| formula | functional | remark | dens. [g/cm³] |
|---|---|---|---|
| amorphous Al59Nb36Mo5 | ML-DFT-r2SCAN | a learned potential made the glass | 5.55 |
| Ti0.82Te0.18O2 glass | ML-r2SCAN+rVV10 | a learned potential made the glass | 4.25 |
| Ge5P24Se46Te25 glass | ML-r2SCAN+rVV10 | a learned potential made the glass | 4.34 |
| amorphous Ga12Ge4S84 | ML-r2SCAN+rVV10 | a learned potential made the glass | 2.41 |
| Zn0.49In0.27Sn0.15Ga0.09O1.33 glass | ML-r2SCAN+rVV10 | a learned potential made the glass | 6.18 |
| Pb0.37Ba0.37W0.13Sn0.13O1.39 glass | ML-r2SCAN+rVV10 | a learned potential made the glass | 6.77 |
| In0.57Bi0.27Zr0.16O1.58 glass | ML-r2SCAN+rVV10 | a learned potential made the glass | 7.11 |
| La0.47Si0.45Y0.08OxNy glass (N/(N+O) = 0.38) | ML-r2SCAN+rVV10 | a learned potential made the glass | 5.00 |
| In19Se69Te12 glass | ML-r2SCAN+rVV10 | a learned potential made the glass | 5.09 |
| amorphous Zr45Ta44Hf11 oxide | ML-r2SCAN+rVV10 | a learned potential made the glass | 7.06 |
| Al0.5Hf0.38Ti0.12O1.75 glass | ML-r2SCAN+rVV10 | a learned potential made the glass | 6.12 |
| B45Mo10W45 glass | ML-DFT-r2SCAN | a learned potential made the glass | 14.01 |
| amorphous Sn66Zn19In15 oxide | ML-r2SCAN+rVV10 | a learned potential made the glass | 6.52 |
| Ge27Sb22Se12Ta39 glass | ML-r2SCAN+rVV10 | a learned potential made the glass | 9.77 |
| Mg0.49Y0.34B0.17O1.255 glass | ML-r2SCAN+rVV10 | a learned potential made the glass | 3.88 |
| amorphous Si95Sr5 oxynitride with 20% N | ML-r2SCAN+rVV10 | a learned potential made the glass | 2.54 |
| Zr0.48Ti0.3B0.15Al0.07O1.89 glass | ML-r2SCAN+rVV10 | a learned potential made the glass | 4.49 |
| amorphous Ga23Sn7Te64Se6 | ML-r2SCAN+rVV10 | a learned potential made the glass | 5.50 |
| amorphous Ge16Sb11Se47Te26 | ML-r2SCAN+rVV10 | a learned potential made the glass | 4.88 |
| amorphous Al68P32 oxide | ML-r2SCAN+rVV10 | a learned potential made the glass | 2.80 |
| glassy B18Ga62W20 | ML-DFT-r2SCAN | a learned potential made the glass | 8.99 |
| Al12As10Te78 glass | ML-r2SCAN+rVV10 | a learned potential made the glass | 5.34 |
| amorphous La43Te27Hf21Al9 oxide | ML-r2SCAN+rVV10 | a learned potential made the glass | 6.34 |
| La0.71Si0.23Sc0.06OxNy glass (N/(N+O) = 0.14) | ML-r2SCAN+rVV10 | a learned potential made the glass | 5.58 |